Task: estimate the ML-DFT (r2SCAN) result for H1 La2 N1 Te1 (I-4m2, tetragonal).
Answer: band gap Eg neglecting spin-orbit coupling (r2SCAN) 1.3 eV

Q: What does ML-DFT (r2SCAN) give for F5 Rb1 Zr1 (Imma, orthorhombic)?
A: The band gap Eg neglecting spin-orbit coupling (r2SCAN) is 7.0 eV.

Task: estimate the ML-DFT (r2SCAN) result for B6 H4 N6 (P21/c, monoclinic).
Answer: band gap Eg neglecting spin-orbit coupling (r2SCAN) 4.5 eV

Task: estimate the ML-DFT (r2SCAN) result for Sr2AcLuO5 (I4/mcm).
Answer: band gap Eg neglecting spin-orbit coupling (r2SCAN) 3.6 eV

Task: estimate the ML-DFT (r2SCAN) result for K1 La1 S4 (C2/c, monoclinic).
Answer: band gap Eg neglecting spin-orbit coupling (r2SCAN) 1.9 eV

Q: What does ML-DFT (r2SCAN) give for O8 Pt1 Ru2 (P-1, triclinic)?
A: The band gap Eg neglecting spin-orbit coupling (r2SCAN) is 0.4 eV.

Q: What does ML-DFT (r2SCAN) give for Ba1 Ca1 O2 (R-3m, rhombohedral)?
A: The band gap Eg neglecting spin-orbit coupling (r2SCAN) is 2.8 eV.

Q: What does ML-DFT (r2SCAN) give for K1 Nb2 O12 Rb1 U2 (P-1, triclinic)?
A: The band gap Eg neglecting spin-orbit coupling (r2SCAN) is 2.3 eV.